According to ML-r²SCAN, H2 O2 Se1 (I4/mmm, #139) has a cohesion energy of 3.29 eV atom⁻¹.